Estimated by a model fitted to DFT

Crystal	Method	Remark	Result
LaSn3(110)/ZnF2(110)	ML-r²SCAN+rVV10	this method failed a lab check: work of separation	work of separation per unit area 1.3 J m-2
HfSi(110)/NdCd(110)	ML-r²SCAN+rVV10	-	work of separation per unit area 2.4 J m-2
LaPb3(111)/NbSe2(0001)	ML-r²SCAN+rVV10	-	work of separation per unit area 1 J m-2
Ta6S(001)/YGa2(11-20)	ML-r²SCAN+rVV10	-	work of separation per unit area 3.5 J m-2
Nb3Si2(100)/YN(100)	ML-r²SCAN+rVV10	this method failed a lab check: work of separation	work of separation per unit area 2.5 J m-2
Nb3Se4(10-10)/AgCl(100)	ML-r²SCAN+rVV10	this method failed a lab check: work of separation	work of separation per unit area 1 J m-2
P4/mmm SrNb4O6(001) on Im-3m Ta(110)	ML-r²SCAN+rVV10	-	work of separation per unit area 2.2 J m-2
CoSi(110)/HfRu(110)	ML-r²SCAN+rVV10	-	work of separation per unit area 4.4 J m-2
rock-salt NbN(100)/ZnIn2Te4(001)	ML-r²SCAN+rVV10	this method failed a lab check: work of separation	work of separation per unit area 1.2 J m-2
SmRh(110)/NbIr(101)	ML-r²SCAN+rVV10	-	work of separation per unit area 3.6 J m-2
cubic GeTe(110)/cubic CuI(110)	ML-r²SCAN+rVV10	-	work of separation per unit area 0.6 J m-2
Ir(111)–Al-terminated 211 MAX-type V2AlC(0001) interface	ML-r²SCAN+rVV10	this method has passed no lab check, and failed one on pairs that react	interface separation energy 5 J m-2
CoPt(101)/SrMg2As2(10-11)	ML-r²SCAN+rVV10	this method failed a lab check: work of separation	work of separation per unit area 1.4 J m-2
P(010)/Ba2PbO4(001)	ML-r²SCAN+rVV10	-	work of separation per unit area 0.6 J m-2
ScSe(100)/PtGe2(110)	ML-r²SCAN+rVV10	-	work of separation per unit area 1.4 J m-2
P-3m1 Ti2O(10-10) on Pm-3m SrTl(111)	ML-r²SCAN+rVV10	-	work of separation per unit area 2.5 J m-2